Rough figures, taken from calculations and perturbed at random

| formula | symmetry | system | theory | remark | result |
|---|---|---|---|---|---|
| 3C-SiC | - | N_C-V_C complex | approximate HSE06 | - | +1/0 thermodynamic level (from VBM) 1.95 eV |
| HfO2 | Pca21 | Y on the Hf site beside Ta in place of one Hf atom | approximate HSE06 | some electrons of Ta_Hf–Y_Hf(-3) may be the host's own | pair binding energy (Ta_Hf(-2) + Y_Hf(-1) → Ta_Hf–Y_Hf(-3)) -0.31 eV |